Estimates for ideal, clean interfaces

estimated r2SCAN+rVV10 gives LiI(100) (Fm-3m) on an InS(100) (Pnnm) substrate a work of separation per unit area of 0.2 J/m².

estimated r2SCAN+rVV10 gives P-3m1 Pr2O3(0001) on Fm-3m LuN(100) a work of separation per unit area of 1.26 J/m².